# Machine-learning estimates for known or invented materials

crystal, space group, case, functional, remark, result
"a-Sc–Ti–Si–O–N (20.8 at.% Sc, 18.3 at.% Ti, 1.6 at.% Si, 35.6 at.% O and 23.7 at.% N)", -, -, ML-r2SCAN+rVV10, a learned potential made the glass, Young's modulus 150 GPa
GaAs–a-Sr0.9Si0.1O1.1 interface, -, -, ML-r2SCAN with hybrid band edges, a learned potential made the glass; this method failed a lab check, electron barrier 1.41 eV
YCuSe2, "P2_1, no. 4", -, ML-HSE06, -, electronic permittivity 7.90
Y5ZrN6, C2/m, -, ML-r²SCAN, -, bulk modulus 186 GPa
Mn15Cr5Pd4S32, "Amm2, no. 38", (111) slab, ML-r²SCAN, -, surface energy 0.71 J/m2
Na3CrF9, Pnma, F vacancy, ML-r2SCAN with HSE06 band edges, further charges may be stable, transition level above valence band (+1/0) 1.63 eV
ZnTl2O4, "Fd-3m, no. 227", "(111) slab, from the bulk band edges", ML-HSE06, -, ionization potential 6.55 eV
Pd5Pt4Ag, "P4/mmm, no. 123", (102) slab, ML-r²SCAN, -, work function 5.22 eV
KCa2SbP, "P4/nmm, no. 129", (203) slab, ML-r2SCAN+rVV10, -, work function 2.82 eV
Al0.125Ga0.875N/In0.125Al0.875N (substrate: GaN(10−10)), -, -, ML-HSE06 with spin–orbit coupling, this method failed a lab check, electron barrier from the first layer into the second 0.38 eV
TlGd2NaS4, Cmcm, -, ML-r²SCAN, -, hole mass 0.92 m_e
Ge4Te3Se, R3m, "As on Ge's site, in the growth that favours it most", ML-r2SCAN+rVV10 with HSE06 band edges, further charges may be stable, formation energy with Fermi level in mid gap 0.59 eV
Rb6LaInSe3S3, "C2, no. 5", -, ML-r2SCAN+rVV10, -, electron effective mass 0.42 m_e
AgCu3Al4Se8, "Pccn, no. 56", -, ML-r²SCAN, -, electronic permittivity by r2SCAN 6.72
TlMgB5O10, "P2_1/c, no. 14", (100) slab, ML-r²SCAN, -, surface energy 0.92 J/m2
P-3m1 ZrS2(0001) on R-3m Ge4As2Te7(0001), -, -, ML-r2SCAN+rVV10 with HSE06 band edges, -, valence offset (film less substrate) -1.55 eV
a-SiO2 with a Cd3Co overlayer, -, -, ML-r²SCAN, a learned potential made the glass, unrelaxed work of separation 0.08 J/m²
"a-La–B–Zr–Hf–O (28.8 at.% La, 5.1 at.% B, 3.5 at.% Zr, 1.6 at.% Hf and 61 at.% O)", -, -, ML-r²SCAN, a learned potential made the glass, static dielectric constant 24.0
two-layer VO2Br2, -, -, ML-r2SCAN+rVV10, this method failed a lab check, work of separation 0.243 J/m²
Nb3AlGa2O12, "C2/m, no. 12", -, ML-r²SCAN, -, estimated band gap 3.31 eV
Ti4SnC2Se, P-6m2, (11-21) surface, ML-RPBE, -, adsorption energy of H by RPBE -0.70 eV
crystalline Ta3Mo on amorphous HfO2 with 4.5 O/nm² between them, -, -, ML-r²SCAN, a learned potential made the glass, unrelaxed work of separation 3.18 J/m²
Lu2S3, Pnma, F on S's site, ML-DD-RSH-CAM, further charges may be stable, transition level above valence band (0/-1) 2.14 eV
RuSi15C16, "Cm, no. 8", (021) slab, ML-r²SCAN, -, surface energy 2.64 J/m2
Li4Br3F, "Pmn2_1, no. 31", -, ML-r²SCAN, -, electron effective mass 0.45 m_e
Pd (111) in contact with MnP-type NiSi (210), -, -, ML-r2SCAN+rVV10, this method failed a lab check, work of separation 3.96 J/m²
TaBeB2, Pnma, -, ML-r²SCAN, -, bulk modulus 262 GPa
Li8AsCl5, P-6m2, S on Cl's site, ML-HSE06, further charges may be stable, transition level above valence band (0/-1) 0.44 eV
Sr2LaInSe4, "P2/m, no. 10", -, ML-r²SCAN, -, electronic permittivity 6.77
LiAgIn2S4, "I-4, no. 82", -, ML-r²SCAN, -, formation energy -0.85 eV/atom
K4CaO3, "Cmm2, no. 35", (110) slab, ML-r²SCAN, -, surface energy 0.35 J/m2
Ge–a-Ti0.8Ta0.2O2.1 interface, -, -, ML-r2SCAN with hybrid band edges, a learned potential made the glass; this method failed a lab check, electron barrier 1.19 eV